Estimates for ideal, clean interfaces

At the ML-r2SCAN+rVV10 level, a hexagonal V2AlC(0001)/rhombohedral BiI3(01-12) junction (remark: this method failed a lab check: work of separation) shows a W_sep of 2.2 J m⁻².

According to ML-r2SCAN+rVV10, Al-terminated Nb2AlC(0001) with a Ce(111) overlayer (remark: this method has passed no lab check, and failed one on pairs that react) has a W_sep of 2.8 J m⁻².

According to ML-r2SCAN+rVV10, a Cu3Au-type VIr3(111)/orthorhombic KO(111) junction (remark: this method failed a lab check: work of separation) has a W_sep of 0.7 J m⁻².

At the ML-r2SCAN+rVV10 level, a cubic La(111)/orthorhombic Na2PtO2(001) junction (remark: this method failed a lab check: work of separation) shows a W_sep of 1.2 J m⁻².

At the ML-r2SCAN+rVV10 level, a hexagonal Pt2Ge(10-11)/monoclinic ScNbO4(11-1) junction (remark: this method failed a lab check: work of separation) shows a W_sep of 1.1 J m⁻².

According to ML-r2SCAN+rVV10, Si-terminated V3Si(111) with a Pd(001) overlayer (remark: this method has passed no lab check, and failed one on pairs that react) has a W_sep of 4.6 J m⁻².

At the ML-r2SCAN+rVV10 level, a tetragonal NbPd3(101)/tetragonal Ba4As2O(101) junction (remark: this method failed a lab check: work of separation) shows a W_sep of 1.8 J m⁻².

According to ML-r2SCAN+rVV10, an orthorhombic Ag3Sn(100)/D0a Cu3Al(100) junction has a W_sep of 2.1 J m⁻².